Machine-learning estimates, not calculations

| formula | symmetry | system | functional | remark | result |
|---|---|---|---|---|---|
| bixbyite In2O3 | Ia-3 | substitutional Be on the In sublattice paired with Cl substituting for O | surrogate HSE06 | - | binding energy (positive if they attract) (Be_In(0) + Cl_O(+1) → Be_In–Cl_O(+1)) 0.88 eV |
| 3C-SiC | F-43m | nearest-neighbour configuration of Be substituting for C and the B-on-C substitution | surrogate HSE06 | - | binding energy (positive if they attract) (between neutral defects) 1.17 eV |
| quartz (SiO2) | P3221 | N interstitial as a nearest neighbour of the As-on-Si substitution | ML-HSE06 | - | stabilization energy of the pair in As_Si(+1) + N_i(-1) → As_Si–N_i(0) 2.57 eV |
| ceria (CeO2) | - | interstitial Cu next to interstitial F | estimated HSE06 | - | binding energy in the neutral charge state 2.98 eV |
| Cu2O | Pn-3m | interstitial Fe atom [+2], cuprite | ML-HSE06 | - | energy barrier for diffusion (excluding formation) 0.57 eV |
| baddeleyite-type HfO2 | - | H_i defect as a nearest neighbour of Li on the Hf sublattice | ML-estimated HSE06 | - | complex binding energy for total charge +1 0.75 eV |
| silicon | - | single Pd atom replacing Si paired with one Pd atom in place of a host Si atom at nearest-neighbour distance | ML-predicted HSE06 | - | binding energy of the 0 complex 1.27 eV |
| HfSiO4 | I41/amd | Re_Hf substitutional defect in the first coordination shell of substitutional Si on the Hf site | ML-estimated HSE06 | shallow levels aren't counted | (+1/0) level measured from the valence band maximum 3.95 eV |
| α-quartz GeO2 | P3121 | Sc_Ge substitution next to Sc on the Ge site | estimated HSE06 | - | binding energy (positive if they attract) (Sc_Ge(-1) + Sc_Ge(-1) → Sc_Ge–Sc_Ge(-2)) -0.81 eV |
| ZnSe | F-43m | migration of interstitial lutetium, zinc-blende, charge +3 | surrogate HSE06 | - | hopping barrier for long-range diffusion 1.36 eV |
| hexagonal GaN | - | vacant Ga site as a nearest neighbour of a single Ni interstitial | estimated HSE06 | - | fixed-charge binding energy for v_Ga(-2) + Ni_i(0) → v_Ga–Ni_i(-2) 3.29 eV |
| wurtzite AlN | - | Hf on the Al site beside As substituting for N | estimated HSE06 | shallow levels aren't counted | ε(+1/0) − E_V 4.57 eV |
| tetragonal SrTiO3 | I4/mcm | In substituting for Ti in the first coordination shell of substitutional La on the Sr site | ML-HSE06 | - | binding energy (positive if they attract) (In_Ti(-1) + La_Sr(+1) → In_Ti–La_Sr(0)) -0.12 eV |
| α-Al2O3 | - | complex of substitutional Ti on the Al sublattice and a Ni atom at an interstitial site | ML-predicted HSE06 | - | binding energy (attraction positive) for Ti_Al(+1) + Ni_i(+1) → Ti_Al–Ni_i(+2) -0.33 eV |
| HfZrO4 | Pc | Cu_Hf substitution next to a Fe_i interstitial, an ordered alloy | ML-HSE06 | - | Fermi-level-dependent binding energy at the conduction band's bottom 0.24 eV |
| LaAlO3 | - | interstitial W atoms, q = +3, rhombohedral | ML-estimated r2SCAN | - | kinetic barrier to long-range diffusion 2.13 eV |